Formula  Symmetry  Method  Result
TmMnAl2GaPt2  I4/mmm  ML-r2SCAN  reflectance (633 nm) 54.7 %
Ti8C5(01-12)/CaCd2Sb2(0001) interface  -  ML-r2SCAN+rVV10  shortest distance across 2.34 Å
Rb4CaScBrCl8  Imm2  ML-r2SCAN+rVV10  estimated least direct gap 4.35 eV
Ni3Sn4(001)/tetragonal BaTiO3(110) interface  -  ML-r2SCAN+rVV10  shortest distance across 1.92 Å